B2Mo3O12 (No. 15) was studied in ML-HSE06, where its ion-clamped dielectric constant equals 3.6.